{"formula": "a-Mg0.64H0.36 (2.218 g/cc)", "xc": "ML-r2SCAN", "remark": "a learned potential made the glass", "static relative permittivity": 12.9}
{"formula": "a-Ta0.74Hf0.26O2.37", "xc": "ML-r2SCAN", "remark": "a learned potential made the glass", "static relative permittivity": 18.3}
{"formula": "amorphous Si60B29Ge11 oxide", "xc": "ML-r2SCAN", "remark": "a learned potential made the glass", "static relative permittivity": 3.85}
{"formula": "amorphous silicon boron oxynitride (B/(Si+B) = 0.2, N/(N+O) = 0.45)", "xc": "ML-r2SCAN", "remark": "a learned potential made the glass", "static relative permittivity": 5.43}